a-Sn₀.₈Zn₀.₁₁W₀.₀₉Ox / ML-r2SCAN with HSE06's shift (remark: a learned potential made the glass; this method failed a lab check) / estimated optical band gap (Tauc) 2.75 eV